YInO₃/Na₀.₅K₀.₅SbO₃ heterostructure grown on BaSnO₃(001) by an ML model of a dielectric-dependent hybrid + SOC (remark: this method failed a lab check) → conduction-band edge of K₀.₅Na₀.₅SbO₃ above that of YInO₃ -3.14 eV
Ag₀.₅Na₀.₅SbO₃/SrTiO₃ heterostructure grown on BiAl₀.₅Lu₀.₅O₃(001) by an ML model of a dielectric-dependent hybrid + SOC (remark: this method failed a lab check) → conduction-band edge of SrTiO₃ above that of Na₀.₅Ag₀.₅SbO₃ 1.64 eV
KNb₀.₅Ta₀.₅O₃/NaSbO₃ heterostructure grown on LaAl₀.₅Ga₀.₅O₃(001) by an ML model of a dielectric-dependent hybrid + SOC (remark: this method failed a lab check) → conduction-band edge of NaSbO₃ above that of KTa₀.₅Nb₀.₅O₃ -0.38 eV
BaGe₀.₇₅Hf₀.₂₅O₃/YLu₀.₇₅Ga₀.₂₅O₃ heterostructure grown on YGa₀.₂₅Lu₀.₇₅O₃(001) by an ML model of a dielectric-dependent hybrid + SOC (remark: this method failed a lab check) → conduction-band edge of YGa₀.₂₅Lu₀.₇₅O₃ above that of BaHf₀.₂₅Ge₀.₇₅O₃ 2.89 eV
Ba₀.₅Ca₀.₅Zr₀.₅Hf₀.₅O₃/Pb₀.₅Ca₀.₅ZrO₃ heterostructure grown on PbSnO₃(001) by an ML model of a dielectric-dependent hybrid + SOC (remark: this method failed a lab check) → conduction-band edge of Ca₀.₅Pb₀.₅ZrO₃ above that of Ba₀.₅Ca₀.₅Zr₀.₅Hf₀.₅O₃ -0.02 eV
β-Al₁.₂₅In₀.₂₅Ga₀.₅O₃/β-Ga₁.₇₅Al₀.₂₅O₃ heterostructure grown on β-Ga₂O₃(001) by an ML model of a dielectric-dependent hybrid + SOC (remark: this method failed a lab check) → conduction-band edge of β-Al₀.₂₅Ga₁.₇₅O₃ above that of β-Al₁.₂₅In₀.₂₅Ga₀.₅O₃ -0.46 eV
BaGe₀.₂₅Hf₀.₇₅O₃/YSc₀.₂₅Al₀.₇₅O₃ heterostructure grown on SrTiO₃(001) by an ML model of a dielectric-dependent hybrid + SOC (remark: this method failed a lab check) → conduction-band edge of YAl₀.₇₅Sc₀.₂₅O₃ above that of BaHf₀.₇₅Ge₀.₂₅O₃ 1.26 eV
PbZr0.25Sn0.75O3/AgSbO3 on PbTiO3(001) by an ML model of a dielectric-dependent hybrid + SOC (remark: this method failed a lab check) → conduction-band edge of AgSbO₃ above that of PbZr₀.₂₅Sn₀.₇₅O₃ -2.54 eV
β-In₀.₅Al₀.₅GaO₃/β-Ga₀.₇₅Al₁.₂₅O₃ heterostructure grown on β-Al₀.₇₅Ga₁.₂₅O₃(001) by an ML model of a dielectric-dependent hybrid + SOC (remark: this method failed a lab check) → conduction-band edge of β-Al₁.₂₅Ga₀.₇₅O₃ above that of β-Al₀.₅In₀.₅GaO₃ 1.28 eV
NaTaO₃/LaGaO₃ heterostructure grown on YScO₃(001) by an ML model of a dielectric-dependent hybrid + SOC (remark: this method failed a lab check) → conduction-band edge of LaGaO₃ above that of NaTaO₃ 1.57 eV
BaZrO₃/PbHfO₃ heterostructure grown on KNbO₃(001) by an ML model of a dielectric-dependent hybrid + SOC (remark: this method failed a lab check) → conduction-band edge of PbHfO₃ above that of BaZrO₃ -1.14 eV
SrSnO₃/NaTaO₃ heterostructure grown on AgNbO₃(001) by an ML model of a dielectric-dependent hybrid + SOC (remark: this method failed a lab check) → conduction-band edge of NaTaO₃ above that of SrSnO₃ 0.04 eV